Neural-network predictions for real and hypothetical materials (not first-principles results)

ML-r2SCAN meta-GGA run on Pd5Cu4In [P4/mmm] finished: E_f = -0.26 eV/atom